| crystal | space group | system | theory | result |
|---|---|---|---|---|
| monoclinic Pt2 Rh3 V4 | #12 | - | ML-r2SCAN | DFT+SOC formation energy -0.46 eV/atom |
| Sr3LiBeAsP2 | P-1 | - | ML-r2SCAN | vibrational free energy F_vib at T = 298 K -9 meV atom⁻¹ |
| orthorhombic perovskite-structured LaScO3(010)–Rh(111) interface | - | - | ML-r2SCAN+rVV10 | interface distance d_int 2.03 Å |
| α-MoB-structured WB(112)–Fe(110) interface | - | - | ML-r2SCAN+rVV10 | interface distance d_int 1.63 Å |
| Ba7Ca3Nb3SiAu3 | P1 | - | ML-r2SCAN | longitudinal wave velocity 2.61 km/s |
| trigonal Mo1 P2 Pt2 Rh2 Zr4 | #162 | - | ML-r2SCAN | bulk/shear modulus ratio 2.46 |
| hexagonal As1 Mn1 P2 Pd3 Sr1 | #174 | - | ML-r2SCAN | light transmittance τv of a 10 nm layer 35.7 % |
| triclinic F1 S2 Sb1 Sr1 | #1 | - | ML-HSE06 | predicted direct band gap 1.77 eV |
| triclinic Ba1 Co7 H37 Li28 | #2 | - | ML-r2SCAN | highest longitudinal-optic (LO) polar mode frequency 1708 cm^-1 |
| LaTi6Nb2C8 | P2/m | - | ML-r2SCAN | imaginary part of the dielectric constant due to interband transitions at 5 eV 10.7 |
| monoclinic Cs1 F3 Zn1 | #5 | at 300 K | ML-r2SCAN+U | CV 2.21 MJ/(m³ K) |
| film of NiSi(011) [Pnma] on Ta2C(0001) [P-3m1] | - | - | ML-r2SCAN+rVV10 | CPD -0.25 eV |